Machine-learning estimates, not calculations

cubic ScNi₂(100)/rhombohedral Al₂O₃(112̄3) by surrogate r²SCAN+rVV10 (remark: this method failed a lab check: work of separation) -> interfacial work of separation 2.7 J m-2
orthorhombic Pt₂Ge₃(100)/trigonal MgAl₂C₂(101̄1) by surrogate r²SCAN+rVV10 (remark: this method failed a lab check: work of separation) -> interfacial work of separation 2.1 J m-2
cubic YAg(110)/orthorhombic FeAl₆(100) by surrogate r²SCAN+rVV10 -> interfacial work of separation 2.6 J m-2
cubic ZrIr₃(110)/tetragonal Sn(100) by surrogate r²SCAN+rVV10 -> interfacial work of separation 3.7 J m-2
orthorhombic FeSe₂(010)/cubic KMgH₃(110) by surrogate r²SCAN+rVV10 -> interfacial work of separation 0.9 J m-2
cubic Mo(111)/cubic TmMg(110) by surrogate r²SCAN+rVV10 -> interfacial work of separation 3.3 J m-2
I41md TaP(101) on I4/mmm HfH2(112) by surrogate r²SCAN+rVV10 -> interfacial work of separation 2.8 J m-2
tetragonal WSi₂(001)/cubic Ir₃Ge₇(100) by surrogate r²SCAN+rVV10 -> interfacial work of separation 2.5 J m-2
Fm-3m RbH(110) on Imma Zn2SnO4(010) [spinel (110)] by surrogate r²SCAN+rVV10 -> interfacial work of separation 1.6 J m-2
cubic HfRu(100)/orthorhombic ZrSi₂(010) by surrogate r²SCAN+rVV10 -> interfacial work of separation 5.1 J m-2
Pm-3m CuAu3(100) on R-3m RbErO2(0001) by surrogate r²SCAN+rVV10 (remark: this method failed a lab check: work of separation) -> interfacial work of separation 0.5 J m-2
W(110) [Im3̄m]/monoclinic Hf₂Te(001) by surrogate r²SCAN+rVV10 -> interfacial work of separation 2.5 J m-2
Cmcm ZrSi2(010) on Fd-3m Ge(110) by surrogate r²SCAN+rVV10 (remark: this method failed a lab check: work of separation) -> interfacial work of separation 2.5 J m-2